Machine-learning estimates, not calculations

{"compound": "Zn(0001)/Sr₂Ge(001) interface", "method": "ML-r2SCAN+rVV10", "remark": "this method failed a lab check: work of separation", "work of separation (WoS) [J/m^2]": 1.3}